Machine-learning estimates (not calculations)

## BaFeSn2F8 [P-1]
ML-r2SCAN+U results
remark: without LO-TO splitting
top optical phonon: 452 cm-1

## Cu3GeSb4SeS8 [P4/m]
ML-r²SCAN results
plasma frequency: 1.85 eV

## triclinic CsMgNb₂S₆ClO₄ [#2], substitutional Zr on the Nb site (ZrNb)
ML-HSE06 results
remark: further charges may be stable
transition level above valence band (+1/0): 0.40 eV

## Ca4BiP2 [I-42d]
ML-r2SCAN+rVV10 results
plasma frequency: 1.98 eV

## interface of In₀.₂₅Al₀.₁₈₇₅Ga₀.₅₆₂₅As with Ge₀.₈₄₃₇₅Si₀.₁₅₆₂₅, (110) orientation, at the in-plane lattice constant of InP
ML-HSE06 with spin–orbit coupling results
remark: this method failed a lab check
electron barrier from the first layer into the second: -0.17 eV

## interface between largely disordered BeW and a-HfO₂, interfacial oxygen 7 nm⁻²
ML-r²SCAN results
remark: a learned potential made the glass; this method failed a lab check
effective work function: 4.28 eV

## triclinic As₃H₁₁C₆ [#2]
ML-r2SCAN+rVV10 results
hole mass: 2.72 m_e

## P6/mmm NbAu₂(101̄0) on P4/mmm NbIr(101)
ML-r2SCAN+rVV10 results
remark: this method failed a lab check
work of separation: 4.77 J/m²